Surrogate-model predictions

Formula & Functional & Remark & Result \\
\hline
C2/c BiVO4(11-1) on P63mc GaN(10-10) & surrogate r2SCAN+rVV10 & - & separation work 1.03 J/m^2 \\
Pm-3m LaPd3 (110)/I-42d copper indium diselenide (101) interface & surrogate r2SCAN+rVV10 & this method failed a lab check: work of separation & separation work 1.94 J/m^2 \\
I41md TaP(101) on Pm-3n Mo3Si(111) & surrogate r2SCAN+rVV10 & - & separation work 3.97 J/m^2 \\
Fm-3m protactinium nitride (100)/P-31m strontium metaantimonate (10-11) interface & surrogate r2SCAN+rVV10 & this method failed a lab check: work of separation & separation work 3.17 J/m^2 \\
Fd-3m NdPt2 (110)/Pm-3m VIr3 (110) interface & surrogate r2SCAN+rVV10 & - & separation work 4.52 J/m^2 \\
Pm-3m YZn(100) on Fd-3m HfW2(100) & surrogate r2SCAN+rVV10 & - & separation work 3.88 J/m^2 \\
P6/mmm TaB2(10-12) on Fm-3m SnF3(100) & surrogate r2SCAN+rVV10 & this method failed a lab check: work of separation & separation work 2.63 J/m^2 \\
Pm-3m Sc3InN (111)/Fm-3m iridium (111) interface & surrogate r2SCAN+rVV10 & - & separation work 5.06 J/m^2 \\
Fm-3m aluminum (110)/Fm-3m cobalt disilicide (111) interface & surrogate r2SCAN+rVV10 & - & separation work 2.13 J/m^2 \\
Cmcm ZrSi(001) on R-3m RbLaO2(0001) & surrogate r2SCAN+rVV10 & this method failed a lab check: work of separation & separation work 0.26 J/m^2 \\
R32 trinickel diselenide (01-12)/F-43m gallium antimonide (110) interface & surrogate r2SCAN+rVV10 & this method failed a lab check: work of separation & separation work 1.21 J/m^2 \\
silver (111) on B-terminated zirconium diboride (0001) & surrogate r2SCAN+rVV10 & this method has passed no lab check, and failed one on pairs that react & ideal work of separation (W_sep) 2.91 J/m^2 \\
I4/mcm dicobalt boride (101)/Im-3m tantalum (110) interface & surrogate r2SCAN+rVV10 & - & separation work 5.05 J/m^2 \\
P63/mmc palladium monotelluride (10-10)/Fm-3m erbium antimonide (100) interface & surrogate r2SCAN+rVV10 & - & separation work 0.73 J/m^2 \\
I4/mmm TiGa3(101) on Pm-3m TiRe(100) & surrogate r2SCAN+rVV10 & - & separation work 4.89 J/m^2 \\
I4/mmm molybdenum disilicide (110)/Fm-3m scandium monoselenide (100) interface & surrogate r2SCAN+rVV10 & - & separation work 1.94 J/m^2 \\